Machine-learning estimates

Calculations on Ag2YMg8 in C2/m with ML-r2SCAN yield a plasma energy of 4.42 eV.

Calculations on the (001) facet of BeSr3O36F14 in Cmm2 with an ML model of the study of adsorption in HSE06+D4 (starting from r2SCAN's structures) yield an energy of adsorption of OH from the D4-corrected HSE06 hybrid functional of 1.49 eV.

Calculations on KInSiS4 in P21/m with ML-r2SCAN+rVV10 yield an electron band mass of 0.56 mₑ.

With ML-G0W0 with spin-orbit coupling, we obtain for AlRb2S5 in I4/mcm an estimated electronic band gap of 4.02 eV.

With ML-r2SCAN+rVV10, we obtain for SnTe8P8O38 in P2_1/m (temperature: 300) an isotopically pure average lattice thermal conductivity at room temperature (r2SCAN, BTE) of 1.52 W m⁻¹ K⁻¹.

Calculations on In0.1875Al0.625Ga0.1875N/Zn0.8125Cd0.1875O, (10−10) orientation, at the in-plane lattice constant of GaN with ML-HSE06+SOC (remark: this method failed a lab check) yield an Ec(Cd0.1875Zn0.8125O) - Ec(In0.1875Al0.625Ga0.1875N) of -0.89 eV.

With ML-r2SCAN, we obtain for the (001) surface of Ba5Nb2O10 in Cmc21 an E_surf of 0.59 J/m².

Calculations on F-43m AlP(110) on Fm-3m TiC(100) with ML-r2SCAN+rVV10 (remark: this method failed a lab check) yield an interface separation energy of 1.30 J/m².

With ML-r2SCAN+rVV10, we obtain for non-crystalline Nb78H14B8 (2.855 g/cm3) (remark: a learned potential made the glass) a Young modulus of 203 GPa.

Calculations on cubic Ni3Si(110) on a cubic CdF2(111) substrate with ML-r2SCAN+rVV10 with HSE06 band edges (remark: this method failed a lab check) yield a barrier height ΦBn of 0.40 eV.

With ML-r2SCAN, we obtain for SnIn2MgO6 in R3 a mean linear CTE at room temperature of 6.9 ×10⁻⁶ K⁻¹.

With ML-r2SCAN, we obtain for BaHfAg2 in P4/mmm a plasma energy of 3.80 eV.

Calculations on amorphous Y55Si45 oxynitride with 27% N with ML-r2SCAN (remark: a learned potential made the glass) yield an estimated band gap including tail states of 3.50 eV.

With ML-r2SCAN+rVV10 with HSE06 band edges, we obtain for cubic Al(111) on a monoclinic Y2GeO5(20-1) substrate (remark: this method failed a lab check) a barrier height ΦBn of 1.25 eV.

Calculations on two-layer ZrTe5 with ML-r2SCAN+rVV10 (remark: this method failed a lab check) yield a separation work of 0.270 J/m².

Calculations on Mg4Au7Ge6 in Im-3m with ML-r2SCAN (remark: without LO-TO splitting) yield a highest Γ-point phonon frequency of 219 cm⁻¹.

Calculations on the (10-11) facet of Fe11Ho3B4 in P6/mmm with ML-r2SCAN yield an E_surf of 2.33 J/m².

With ML-r2SCAN, we obtain for CuGaSnGeAs4 in I-4 a ΔHf of -0.17 eV atom⁻¹.

With ML-HSE06, we obtain for Mg2NaRb2Cl7 in P2_1/m an estimated electronic band gap of 6.29 eV.

With ML-r2SCAN with HSE06 band edges, we obtain for Au3Zn on AlGaN2(000-1) (remark: this method failed a lab check) a barrier height ΦBn of 2.74 eV.

Calculations on the (110) facet of Cd2OS in I-42d (from the bulk band edges) with ML-HSE06 yield an ionization potential (IP) of 6.52 eV.

With ML-r2SCAN, we obtain for the (110) surface of ScRhZn2 in Fm-3m an E_surf of 1.35 J/m².

With ML-r2SCAN with HSE06 band edges, we obtain for a Ti-on-Bi antisite in TiBi2O5 in Pnma (remark: further charges may be stable) a (+1/0) thermodynamic transition level above the valence band edge of 2.74 eV.

Calculations on MoLaSr2O6 in C2/m with ML-r2SCAN+U+rVV10 yield a bulk modulus K of 136 GPa.

Calculations on RuAsP in P2_12_12_1 (temperature: 300) with ML-r2SCAN yield an isotopically pure average lattice thermal conductivity at room temperature (r2SCAN, BTE) of 27.9 W m⁻¹ K⁻¹.

With ML-r2SCAN+rVV10, we obtain for single-layer ZrSe2 contacted by As(01-12) an ideal work of separation (unrelaxed) of 0.35 J/m².

With ML-r2SCAN+rVV10, we obtain for bilayer OsSe2 (remark: this method failed a lab check) a separation work of 0.443 J/m².

Calculations on ZnGeSe2 in Pmn2_1 (absolute temperature 300 K) with ML-r2SCAN yield an isotopically pure κph of 4.9 W m⁻¹ K⁻¹.

With ML-LDA, we obtain for the (112) facet of Al2WGe in I4/mmm an E_surf of 1.45 J/m².

Calculations on a Se-on-Sb antisite in GaZnSbSe in R3m with ML-HSE06 (remark: further charges may be stable) yield a (+1/0) thermodynamic transition level above the valence band edge of 1.08 eV.

With ML-r2SCAN with HSE06's shift, we obtain for non-crystalline Te74Sn16As6Se4 (remark: a learned potential made the glass; this method failed a lab check) an estimated Tauc gap of 0.33 eV.

With ML-r2SCAN, we obtain for the (01-15) surface of Mg14CuSn in R3m an E_vac − EF of 3.74 eV.